Machine-learning estimates (not first-principles results)

ML-r2SCAN+rVV10 run on a-Si23.3B8.8Al3.2O64.7 (remark: a learned potential made the glass) finished: material density = 2.14 g/cc
ML-r2SCAN+U run on FePt9O10 (space group Pmm2) finished: enthalpy of formation = -0.68 eV/atom
ML-HSE06 run on MgTaNbO6 (space group P32) finished: estimated electronic band gap = 5.14 eV
ML-r²SCAN run on trigonal LaAl3Se6 (space group P-31c) finished: shear modulus = 12.2 GPa